Calculated results with some random noise added

Vacancy-mediated chlorine diffusion in ZnTe in F-43m (zinc-blende, on Te's site, paired with a vacancy of Te, charge +1) was studied in approximate r2SCAN, where its diffusion barrier (in all three dimensions) equals 2.08 eV.
Within approximate r2SCAN, the He interstitial [0] in La2O3 (hexagonal) (remark: The lowest form's or the saddle's largest moves, in the smaller cell and then in HSE06, add up to over 0.8 Å, so HSE06's value is less sure) is found to have a rate-limiting migration barrier (within the (0 0 1) plane) of 0.83 eV.
Within approximate r2SCAN, the +2 state of W_int in zinc-blende GaAs (unpaired electrons: 2) (remark: The search reached its limit of time before it had tried every likely hop, so a lower path is likelier than usual; If the spin changes on the way, to 4 unpaired electrons, the barrier in r2SCAN could be as low as 1.17 eV; If the spin changes on the way, to 4 unpaired electrons, the barrier in HSE06 could be as low as 1.24 eV) is found to have a diffusion barrier (in all three dimensions) of 1.82 eV.
Vacancy-mediated N_O (V_O partner) in the -1 charge state in Ga2O3 in C2/m (β-phase) was studied in approximate HSE06, where its migration barrier (along [0 1 0]) equals 4.03 eV.